Estimated by a model fitted to DFT

Formula; Symmetry; System; Theory; Energy gain upon In_W(-2) + C_i(+1) → In_W–C_i(-1) [eV]
2H-WSe2; P63/mmc; single C interstitial with In occupying one W site as its nearest neighbour; estimated HSE06; 1.32